| formula | symmetry | system | method | remark | result |
|---|---|---|---|---|---|
| Sr₂ZnO₃ | P2₁3, #198 | - | ML-PBEsol | - | compression modulus 81 GPa |
| LiCa2In(CN2)4 | C2/c | - | ML-r2SCAN | without LO-TO splitting | highest optical phonon frequency at Γ 2221 cm⁻¹ |
| Pm-3m TiRu(100) on Fm-3m Cu(111) | - | - | ML-r2SCAN+rVV10 | this method failed a lab check | work of separation W_sep 3.64 J/m² |
| Si(001)/HfNi₂Ga interface, with segregated Zn | - | - | ML-r2SCAN with HSE06 band edges | this method failed a lab check | Schottky barrier to the conduction band 0.42 eV |
| SrSn₀.₇₅Ti₀.₂₅O₃/BiLuO₃ heterojunction on a (001) SrTiO₃ substrate | - | - | an ML model of a dielectric-dependent hybrid + SOC | this method failed a lab check | hole barrier from SrSn₀.₇₅Ti₀.₂₅O₃ into BiLuO₃ -1.64 eV |
| FeCuAl₇O₁₄H₅ | R3m, #160 | - | ML-r2SCAN | - | modulus of elasticity in shear 86 GPa |
| (111)-oriented Ga₂Cu₃Ni₃Rh₄ surface | P4/mmm, #123 | - | ML-r2SCAN | - | r2SCAN-calculated oxygen adsorption energy ΔE_O 0.04 eV |
| (001)-oriented V₃Ir₃Pt₂ surface | Immm, #71 | - | ML-r2SCAN | - | WF 4.97 eV |
| TaNb2As | I-4 | - | ML-r2SCAN | - | compression modulus 195 GPa |
| Ta(110) on N-ended TaN(10−12) (tungsten carbide structure) | - | - | ML-r2SCAN+rVV10 | this method failed a lab check | work of separation W_sep 4.27 J/m² |
| AlAs₀.₇₅P₀.₂₅/Si₀.₄₀₆₂₅Ge₀.₅₉₃₇₅ heterojunction on a (001) Si₀.₇₅Ge₀.₂₅ substrate | - | - | ML-HSE06 + SOC | this method failed a lab check | hole barrier from AlAs₀.₇₅P₀.₂₅ into Si₀.₄₀₆₂₅Ge₀.₅₉₃₇₅ -0.90 eV |
| CuIn₂Si₂N₅ | P2₁, #4 | - | ML-r2SCAN+rVV10 | - | hole effective mass m_p* 2.54 m0 |
| Ag₃Lu/a-SiO₂ interface | - | - | ML-r2SCAN | a learned potential made the glass | work of separation W_sep without relaxation 0.91 J/m² |
| K₃DySi₂O₇ | P6₃/mcm, #193 | neutral vacancy on the O sublattice, O-rich limit | ML-r2SCAN | - | defect formation enthalpy ΔH_f 6.20 eV |
| monolayer SnSe2 on VS2 | - | - | ML-r2SCAN+rVV10 | - | ideal work of separation (unrelaxed) 0.26 J/m² |
| amorphous Te38Bi31Sc31 oxide | - | - | ML-r2SCAN+rVV10 | a learned potential made the glass | mass density 6.08 g/cc |